Estimates, from a fitted model

# ML-estimated band gap [eV]; ML-estimated volume per atom [Å³/atom]; ML-estimated bulk modulus [GPa]; ML-estimated Youngs modulus [GPa]; ML-estimated θ_D [kelvin]
CdCs2Ge3Te8: 1.13 37.0 15.1 22 130
Na5TaS12: 2.19 22.5 23.5 30 242
Rb0.6Tl1.4PtBr4: 1.80 32.8 14.1 17 107
Cd2SiS1.6Se2.4: 2.55 24.7 41.9 47 209
Co3Si0.69In1.31Se2 [R-3m, #166]: 0.58 16.57 80 120 288
Cu2HgS10: 1.75 22.3 24.3 34 219
CaTb2NiO5: 2.63 12.62 145 190 402
SnN2O3F2: 3.82 14.63 14.6 24 208
Ba2Ca2Sb2O: 1.04 30.0 43.6 66 232
Cu0.55Ag0.364Hg0.036InTe2: 0.87 30.8 39.4 45 176
Ag2HgSn0.03Ge0.97Te4: 0.41 30.8 42.2 38 151
Pb0.8Sn0.2Se0.84Te0.16: 0.11 29.3 48.7 65 182
In0.53Er0.074Ga0.296Al0.1P: 1.81 23.3 75 90 332
Ba3V2(SO4)4: 2.58 14.21 48.4 62 330
Ga2Se0.2Te2.8: 1.14 30.7 33.1 44 197
Na0.92Li0.08VO3: 2.94 13.88 36.6 50 374
K4WO5: 3.83 17.67 41.9 51 276
Y2Sr3Ni2Cl2O5: 2.23 16.79 81 110 330
InSb2Rb4Cl: 1.23 40.1 15.0 18 134
Pr2Ti3ZnO10: 3.23 11.93 155 190 487
Pr5Bi2BrO10: 3.01 17.33 86 100 285
Cd2TeSe5: 1.50 27.2 28.7 37 171
Ga0.94B0.06N: 3.41 11.16 209 290 643
CuSiSeO [P4/nmm, #129]: 2.70 18.01 40.3 56 251
K0.15SrTmCu0.85Te3: 1.37 29.8 38.5 50 182
RbNaSe13Bi8: 0.57 29.0 35.9 41 160
Lu0.58Nd0.42VO4: 3.58 13.62 128 130 396
PdBS: 1.39 13.77 106 130 353
Ce0.7La0.3Si3N5: 3.34 11.65 181 280 681
LiTe4PO10: 3.99 14.19 44.3 62 291
NaCo0.99Be0.01F3: 4.49 11.82 72 78 429
CrCd6SbTe3Se7: 1.21 28.4 37.0 37 168